## orthorhombic Al$_{2}$Mo$_{3}$O$_{12}$ [Pbcn, no. 60], niobium dopant on a molybdenum site (NbMo)
ML-r²SCAN with HSE06 band edges results
remark: further charges may be stable
(0/-1) acceptor level above the valence band: 1.66 eV

## CuGa$_{2}$–6H-SiC (000$\bar{1}$) interface
ML-r2SCAN results
interfacial energy per unit area (γ$_{int}$): 1.38 J/m²

## hexagonal Sm$_{3}$InNbS$_{7}$(11$\bar{2}$0) [P6$_{3}$, no. 173], from the bulk band edges
ML-r2SCAN results
remark: 4f levels left out
ionisation energy: 3.51 eV

## tetragonal Mn$_{4}$Al$_{5}$Si$_{3}$ [P4mm, no. 99]
ML-r²SCAN+rVV10 results
bulk modulus K: 166 GPa

## Cu3VS4 [P-43m]
ML-r2SCAN results
estimated VBM–CBM gap: 1.17 eV

## CaTiZn2Ag2 [I-42d], (105) surface
ML-r2SCAN results
surface formation energy: 1.10 J/m²

## monoclinic NH$_{4}$Hf(C$_{2}$O$_{4}$)(SO$_{4}$)·H$_{2}$O [P2$_{1}$/c, no. 14]
ML-r²SCAN+rVV10 results
electron effective mass: 6.3 m_e

## tetragonal Ti$_{3}$Nb$_{2}$Mn$_{5}$(001) [P4/nmm, no. 129]
ML-r2SCAN results
surface formation energy: 1.98 J/m²

## Hg$_{0.625}$Zn$_{0.375}$S/In$_{0.1875}$Al$_{0.8125}$As$_{0.25}$Sb$_{0.75}$ heterojunction, (001) orientation, at the in-plane lattice constant of GaSb
ML-HSE06+SOC results
remark: this method failed a lab check
valence band lineup (Hg$_{0.625}$Zn$_{0.375}$S measured from In$_{0.1875}$Al$_{0.8125}$As$_{0.25}$Sb$_{0.75}$): -0.71 eV

## rhombohedral NaCeSe$_{2}$ [R$\bar{3}$m, no. 166]
ML-r²SCAN+rVV10 results
valence-band hole effective mass: 28.3 m_e

## K2CN2 [C2/m], (511) surface, from the bulk band edges
ML-HSE06 results
ionisation energy: 4.30 eV

## tetragonal CaMg$_{2}$Al [P4/nmm, no. 129]
ML-r2SCAN results
plasma energy ħω_p: 4.53 eV

## amorphous Sb79Ti21 oxide
ML-r2SCAN results
remark: a learned potential made the glass
estimated E$_{g}$ including tail states: 2.55 eV

## amorphous SiO$_{2}$/HfO$_{2}$ gate stack with 10.9×10¹⁴ cations/cm² in its TmO_x dipole layer
ML-r2SCAN results
remark: a learned potential made the glass; this method failed a lab check; the HfO2 is largely crystalline
change in threshold voltage: -0.244 V

## rhombohedral Y$_{8}$NTe$_{3}$S$_{3}$ [R$\bar{3}$m, no. 166]
ML-HSE06 results
estimated VBM–CBM gap: 0.00 eV

## rhombohedral Ag$_{3}$HS$_{2}$ [R$\bar{3}$m, no. 166]
ML-r²SCAN and r²SCAN+rVV10 results
static ε$_{r}$: 8.4

## monoclinic Zr$_{5}$Mo$_{11}$TcSbO$_{48}$ [Cm, no. 8]
ML-HSE06 results
estimated VBM–CBM gap: 2.62 eV

## monoclinic ZrSbAs(10$\bar{1}$) [C2/m, no. 12]
ML-r2SCAN results
r²SCAN adsorption energy of H: 0.13 eV

## Ti7V16SnO32 [Imma]
ML-HSE06 results
estimated VBM–CBM gap: 1.42 eV

## MgIn2F4 [C2/c], (110) surface
ML-r2SCAN results
surface formation energy: 0.20 J/m²

## tetragonal Sc$_{4}$AlZn$_{4}$Sb$_{3}$Ru$_{4}$ [P$\bar{4}$m2, no. 115]
ML-r2SCAN results
formation energy per atom: -0.57 eV atom⁻¹

## AlN/In$_{0.3125}$Al$_{0.1875}$Ga$_{0.5}$N heterojunction, (0001) orientation, at the in-plane lattice constant of AlN
ML-HSE06+SOC results
remark: this method failed a lab check
conduction band lineup (In$_{0.3125}$Al$_{0.1875}$Ga$_{0.5}$N measured from AlN): -1.58 eV

## trigonal YSc$_{5}$Zn$_{12}$Ga$_{3}$Rh$_{6}$ [P3m1, no. 156]
ML-r2SCAN results
formation energy per atom: -0.60 eV atom⁻¹

## Zn2Be3Te5 [Cmc21]
ML-r²SCANh results
estimated VBM–CBM gap: 2.91 eV